Formula, Symmetry, Case, Method, Enthalpy of solution from the pure element [eV]
Ag, P6₃/mmc, isolated Mo impurity, ML-DFT (r2SCAN), 2.62